Task: estimate the ML-HSE06+SOC result for the interface of InxGa1−xAs (x = 0.5625) with Al0.8125Ga0.1875As0.125P0.875, (110) orientation, at the in-plane lattice constant of InP.
Answer: estimated band gap E_g of Al0.8125Ga0.1875As0.125P0.875 1.43 eV

Q: What does ML-r2SCANh, of the electrons alone, at long wavelengths give for MgCdSn2N4 (I-4)?
A: The index of refraction (n) is 2.49.

Task: estimate the ML-r²SCAN result for Lu2RuB6 (Pbam).
Answer: DOS at E_F with SOC 0.075 per eV per atom

Task: estimate the ML-r2SCAN+U result for FrCsOsIBr4Cl (P-1).
Answer: D_calc 4.94 g/cc

Q: What does ML-r²SCAN give for the (100) surface of NaGaCr2O8 (C2/m)?
A: The estimated E_g(surface) is 1.97 eV.

Q: What does ML-r2SCAN+rVV10 give for K6H4CaN2O5 (P2_1/c)?
A: The energy difference between the first and second conduction bands is 0.09 eV.

Q: What does ML-HSE06 give for ZnSn4O9 (P321)?
A: The D_calc is 6.87 g/cc.

Q: What does ML-r²SCAN give for TiFeAs4Pd6 (Pnma)?
A: The lowest bulk plasmon energy is 17.4 eV.